Estimates, from a fitted model

For each compound: ML-estimated formation enthalpy [eV/atom]; ML-estimated atomic volume Ω [Å³]
Pd2La is -0.8 19.7
Cl3Co is -0.9 21
Si2As2S (Cmc21) is -0.36 22
AuTa is -0.13 17.3
Bi14O24Mo is -1.3 16.2
iridium(III) iodide is -0.22 32
Nd2Ti (#227) is -0.02 28
BiSnCsSeBr4 is -1.0 36
Bi4Yb is -0.38 31
indium trihydride is 0.33 14.1
Te0.17Se0.83 is -0.01 28
ZnCo7 is -0.04 11.5
Hg3YbCs2I11 is -0.9 44
BeLa2O4 is -3.5 13.2
Na2PdBr4 is -1.3 29
Nb2Ga5 (#127) is -0.32 16.3
TaC0.9462Se0.0498 is -0.73 11.2
GdAl (Cmcm) is -0.47 24
InC2OF3 is -1.6 14.8
BaNb2Bi2O9 is -2.4 14.0
BrN is 0.23 28
InSBr is -0.9 27
BaTeI6 is -0.8 44
Si2Br6O7 is -1.1 22
potassium hexahydridoaluminate is -0.32 15.4
In1.82Sn0.18O3 is -1.9 12.7
MgN6 is 0.21 13.3
WCsO3 is -2.2 14.9
Al4CaSrO8 is -3.5 12.8
V0.77P0.23S1.043 is -1.0 15.3
KFeSe2O8 (#12) is -1.2 14.7
Sn2Os is -0.01 20